- In₂AgPSe₂ [I4̄m2], Sn dopant on an In site: ML-DD-RSH-CAM (remark: further charges may be stable) charge-state transition level (+1/0) referenced to the VBM 1.09 eV
- aluminum metaborate (AlB₃O₆) [Pca2₁], vacant B site: ML-r²SCAN with HSE06 band edges (remark: further charges may be stable) charge-state transition level (+1/0) referenced to the VBM 1.40 eV
- Bi₉ClO₁₂F₂ [P1̄], vacant O site: ML-DD-RSH-CAM (remark: further charges may be stable) charge-state transition level (+1/0) referenced to the VBM 3.24 eV
- NbCu₃BaO₅ [C2/m], H at an interstitial site: ML-r²SCAN with HSE06 band edges (remark: further charges may be stable) charge-state transition level (+1/0) referenced to the VBM 1.52 eV
- MgZn7S8 [P3m1], interstitial Mg: ML-HSE06 (remark: further charges may be stable) charge-state transition level (+1/0) referenced to the VBM 3.11 eV
- IrSb₂ [P2₁/c], C dopant on a Sb site: ML-r²SCAN with HSE06 band edges (remark: further charges may be stable) charge-state transition level (+1/0) referenced to the VBM 0.30 eV
- MgZn2Se3 [Cc], Ga on Zn's site: ML-r²SCAN+rVV10 with HSE06 band edges (remark: further charges may be stable) charge-state transition level (+1/0) referenced to the VBM 2.71 eV
- ordered Sn₀.₅Ge₀.₅O₂ [C2/m], antisite Ge on the Sn sublattice: ML-r²SCAN+rVV10 with HSE06 band edges (remark: further charges may be stable) charge-state transition level (+1/0) referenced to the VBM 0.67 eV
- TiCa₃N₃ [Cmcm], H at an interstitial site: ML-r²SCAN with HSE06 band edges (remark: further charges may be stable) charge-state transition level (+1/0) referenced to the VBM 0.82 eV
- InSi₃N₅ [P2₁], vacant N site: ML-DD-RSH-CAM (remark: further charges may be stable) charge-state transition level (+1/0) referenced to the VBM 3.64 eV
- Nb₄SnBa₆O₁₈ [R3̄m], Pm dopant on a Ba site: ML-HSE06 (remark: further charges may be stable; 4f levels left out) charge-state transition level (+1/0) referenced to the VBM 4.09 eV
- Ti₂In₂O₇ [C2/m], vanadium dopant on a Ti site: ML-r²SCAN with HSE06 band edges (remark: further charges may be stable) charge-state transition level (+1/0) referenced to the VBM 3.29 eV
- strontium selenide (SrSe) [Fm3̄m], Pr dopant on a Sr site: ML-r²SCAN+rVV10 with HSE06 band edges (remark: further charges may be stable; 4f levels left out) charge-state transition level (+1/0) referenced to the VBM 2.94 eV
- Li₆Cs₃Sb₃Te₃As₂ [P1̄], Tm dopant on a Cs site: ML-HSE06 (remark: further charges may be stable; 4f levels left out) charge-state transition level (+1/0) referenced to the VBM 1.08 eV
- zirconium silicate (ZrSiO₄) [I4₁/a], Al dopant on a Si site: ML-HSE06 (remark: further charges may be stable) charge-state transition level (+1/0) referenced to the VBM 0.37 eV
- Sn₂BeMgAs₄ [I4̄], Ga dopant on a Be site: ML-HSE06 (remark: further charges may be stable) charge-state transition level (+1/0) referenced to the VBM 1.28 eV